ML-DFT-r2SCAN gives KNaSiO3 [Pna21] a maximum g_33 over all directions of 118 mV m/N.
ML-DFT-r2SCAN gives Pr7GaNb8O32 [C2] a maximum g_33 over all directions of 38 mV m/N.
ML-DFT-r2SCAN gives Ba2BiAlO5 [P21] a maximum g_33 over all directions of 73 mV m/N.
ML-DFT-r2SCAN gives Ba2Pr2Hf8BeSiN16 [I-42m] a maximum g_33 over all directions of 22 mV m/N.